Machine-learning estimates, not calculations

Ir(111) [Fm-3m]/CaTe(100) [Fm-3m] interface by ML-r2SCAN+rVV10 (remark: this method failed a lab check: work of separation) => interface separation energy 1.6 J m⁻²